Surrogate-model predictions

With ML-predicted HSE06, we obtain for a Li–Mn defect pair (Li_i–Mn_i) in GaAs a binding energy (positive if they attract) (between neutral defects) of 0.22 eV.
With estimated HSE06, we obtain for a Ti–Na defect pair (Ti_Hf–Na_i) in ferroelectric orthorhombic HfO2 (remark: shallow levels aren't counted) a transition level above valence band (+1/0) of 3.44 eV.
With ML-HSE06, we obtain for a N–Cr defect pair (N_O–Cr_i) in monoclinic ZrO2 (remark: shallow levels aren't counted) a transition level above valence band (-1/-2) of 5.07 eV.
With estimated HSE06, we obtain for Si interstitial migration in LiTaO3 [No. 161] (rhombohedral, charge state 0) a migration barrier of 1.07 eV.
With ML-estimated HSE06, we obtain for a Sn–Li defect pair (Sn_Ga–Li_i) in GaN (remark: shallow levels aren't counted) a transition level above valence band (+2/0) of 3.04 eV.
With ML-estimated HSE06, we obtain for a La–Mo defect pair (La_Zn–Mo_Zn) in ZnSe (remark: shallow levels aren't counted) a transition level above valence band (+2/+1) of 0.98 eV.
Calculations on a N–Re defect pair (N_O–Re_Hf) in HfSiO4 [No. 141] with ML-estimated HSE06 (remark: shallow levels aren't counted) yield a transition level above valence band (+1/0) of 3.01 eV.
Calculations on an Y–Cr defect pair (Y_C–Cr_i) in C [No. 227] with estimated HSE06 yield a binding energy (positive if they attract) (Y_C(0) + Cr_i(+2) → Y_C–Cr_i(+2)) of 2.85 eV.